Estimated by a model fitted to DFT

| Compound | Method | Remark | Result |
|---|---|---|---|
| P4/mmm NbIr(101) on Pm-3m ScAl3(111) | estimated r²SCAN+rVV10 | - | work per unit area to separate the interface into two free surfaces 4.3 J/m2 |
| GaP(110) covered by YNiSb(110) | estimated r²SCAN+rVV10 | - | work per unit area to separate the interface into two free surfaces 1.5 J/m2 |
| Ti2Se(010) covered by hexagonal La(0001) | estimated r²SCAN+rVV10 | - | work per unit area to separate the interface into two free surfaces 2.2 J/m2 |
| MgAl2O4(100) covered by Ra(100) | estimated r²SCAN+rVV10 | this method failed a lab check: work of separation | work per unit area to separate the interface into two free surfaces 1.5 J/m2 |
| Sn(100)/ThO2(110) (fluorite structure) interface | estimated r²SCAN+rVV10 | this method failed a lab check: a work of adhesion's change between two substrates | reversible work per unit area to separate the interface into two free surfaces 0.6 J/m2 |
| Ru2B3(10-11) covered by Ti3O(0001) | estimated r²SCAN+rVV10 | - | work per unit area to separate the interface into two free surfaces 5.9 J/m2 |
| CsCuO(010) covered by In(101) | estimated r²SCAN+rVV10 | this method failed a lab check: work of separation | work per unit area to separate the interface into two free surfaces 0.4 J/m2 |
| KAuO2(011) covered by HfH2(112) | estimated r²SCAN+rVV10 | this method failed a lab check: work of separation | work per unit area to separate the interface into two free surfaces 2.2 J/m2 |
| AlInP2(100) [zincblende (110)] covered by Mg(0001) | estimated r²SCAN+rVV10 | this method failed a lab check: work of separation | work per unit area to separate the interface into two free surfaces 1.1 J/m2 |
| LiI(100) covered by KYS2(0001) | estimated r²SCAN+rVV10 | - | work per unit area to separate the interface into two free surfaces 0.2 J/m2 |
| Pm-3m CuAu3(110) on F-43m AlP(110) | estimated r²SCAN+rVV10 | this method failed a lab check: work of separation | work per unit area to separate the interface into two free surfaces 1.9 J/m2 |
| RuO2(110) covered by RuAl(100) | estimated r²SCAN+rVV10 | - | work per unit area to separate the interface into two free surfaces 3.3 J/m2 |